ML estimates (not first-principles results)

Ga6Co7Cu2Pt3O24 [#15] was studied in ML-r²SCAN, where its zero-point energy equals 66.5 meV per atom.